A fitted model's guesses for real and hypothetical materials:

Q: What does ML-r2SCAN give for Rh2MoIn (P-1)?
A: The plasmonic quality −ε1/ε2 at 633 nm is 0.1.

Q: What does ML-r2SCAN give for tetragonal As2GePd7Te2 (I4/mmm)?
A: The resistivity times mean free path is 18 ×10⁻¹⁶ Ω m².